Neural-network predictions for known or invented materials.

We ran ML-HSE06 hybrid DFT on La5AsP3 (space group Cm) and found that its predicted bandgap is 0.00 eV.